NiAs on 6H-SiC(000-1)
functional: ML-r²SCAN
interface energy: 1.49 J/m²